Surrogate-model predictions for real and hypothetical materials (not first-principles results)

Q: What does ML-hybrid DFT (HSE06) give for antimony-site germanium (GeSb) in Ba2LaSbO6 (R-3, #148) (remark: further charges may be stable)?
A: The transition level above valence band (0/-1) is 0.98 eV.

Q: What does ML-DFT (r2SCAN) give for ScTaW2C4 (Pmmn, #59) (remark: without LO-TO splitting)?
A: The top optical phonon is 759 cm⁻¹.

Task: estimate the ML-DFT (r2SCAN) result for BaCaO3 (Pm-3m, #221).
Answer: bulk modulus 95 GPa

Q: What does ML-r²SCAN+rVV10 give for the Ta2C (01−11)–Pd (001) interface (remark: this method failed a lab check)?
A: The work of separation is 4.57 J/m².

Task: estimate the ML model of a dielectric-dependent hybrid + SOC result for PbZrO3/KTaO3 on Ba0.5Pb0.5Hf0.75Sn0.25O3(001) (remark: this method failed a lab check).
Answer: hole barrier from the first layer into the second 0.65 eV

Task: estimate the ML-DFT (r2SCAN) result for SrScAlHfO6 (P21/c).
Answer: electronic permittivity by r2SCAN 3.77

Task: estimate the ML-r²SCAN+rVV10 result for the CaF2 (111)–Pb (111) interface (remark: this method failed a lab check).
Answer: work of separation 0.27 J/m²

Q: What does ML-DFT (PBEsol) give for Zr21Fe16Si7Ge6C10 (Pm, #6)?
A: The resistivity at 300 K is 120 μΩ cm.

Q: What does ML-DFT (r2SCAN) give for Ca2Cu12Si7 (P-3)?
A: The plasma frequency is 4.10 eV.

Task: estimate the ML-r²SCAN+rVV10 result for amorphous hafnium lanthanum aluminum scandium oxide (La/(Hf+La+Al+Sc) = 0.33, Al/(Hf+La+Al+Sc) = 0.16, Sc/(Hf+La+Al+Sc) = 0.06) (remark: a learned potential made the glass).
Answer: density 7.17 g/cm³

Task: estimate the ML-DFT (r2SCAN) result for Na3B6O10Cl (R3m, #160) (remark: without LO-TO splitting).
Answer: top optical phonon 1421 cm⁻¹

Q: What does ML-HSE06 with spin-orbit coupling where it matters, averaged at 300 K, over all directions give for AsS (C2/m)?
A: The mean hole mass in HSE06 is 0.51 mₑ.

Task: estimate the ML-r²SCAN+rVV10 with HSE06 band edges result for monolayer α-In2Se3 (octahedral In down) on Au(100) (remark: this method failed a lab check).
Answer: electron barrier -0.44 eV

Q: What does ML-DFT (r2SCAN) give for Y3Si5 on 6H-SiC(0001)?
A: The interface energy is 1.66 J/m².

Task: estimate the ML-r²SCAN+rVV10 result for amorphous Ge–As–Se (30 at.% Ge, 24 at.% As and 46 at.% Se) (remark: a learned potential made the glass).
Answer: density 4.54 g/cm³

Task: estimate the ML-r²SCAN+rVV10 result for the (100) surface plane of CdAl2Se4 (I-4, #82).
Answer: ionization potential 6.20 eV

Q: What does ML-DFT (r2SCAN) give for Cu2BeSiS4 (I-42m, #121)?
A: The static permittivity is 8.4.

Task: estimate the ML-DFT (r2SCAN) result for La5Cu2Au5 (C2/m, #12).
Answer: plasma frequency 3.03 eV

Task: estimate the ML-r²SCAN+rVV10 with HSE06 band edges result for Sc(0001) on BaWO4(001) (scheelite structure).
Answer: electron barrier 1.12 eV

Q: What does ML-DFT (r2SCAN) give for the (10-1) surface plane of Tb3CoNi (C2/m, #12)?
A: The work function is 2.84 eV.

Task: estimate the ML-hybrid DFT (HSE06) result for La2CuWO6 (P4/mmm).
Answer: predicted band gap 0.05 eV

Task: estimate the ML-r²SCAN+rVV10 with HSE06 band edges result for the SrF2 (110)–Cu (001) interface.
Answer: electron barrier 3.85 eV

Q: What does ML-r²SCAN+rVV10 give for Rb2SCl4 (I4/mmm, #139)?
A: The energy of formation is -1.48 eV per atom.

Q: What does ML-DFT (r2SCAN) give for RbScPb (P4/nmm, #129)?
A: The energy of formation is -0.42 eV per atom.